Estimates from a network trained on simulations for materials that may not exist (not calculations):

compound & symmetry & case & functional & work function φ [eV] \\
\hline
Ir$_4$Al$_5$ & P2$_1$/m, No. 11 & (010) surface plane & ML-r²SCAN+rVV10 & 4.82 \\